MoIn₂ZnCsS₆ (space group Pna2₁) | ML-DFT-r2SCAN | estimated gap slope with log volume -0.42 eV
ZnCd₂S₃ (space group Imm2) | ML-DFT-r2SCAN | estimated gap slope with log volume -2.73 eV
Sr2Ni(HSeO3)2(SeO3)2 (space group P-1) | ML-DFT-r2SCAN | estimated gap slope with log volume 0.64 eV
Ca(NH2)2 (space group Cm) | ML-DFT-r2SCAN | estimated gap slope with log volume -2.50 eV
BeInCa₂O₆ (space group C2/m) | ML-r2SCAN+U | estimated gap slope with log volume 0.28 eV
VTiMnS₄ (space group Cm) | ML-DFT-r2SCAN | estimated gap slope with log volume 1.46 eV
LiInC₂N₄ (space group Pbcn) | ML-DFT-r2SCAN | estimated gap slope with log volume -0.27 eV
FeMnZn₁₄O₁₆ (space group Pmmm) | ML-r2SCAN+U | estimated gap slope with log volume -3.12 eV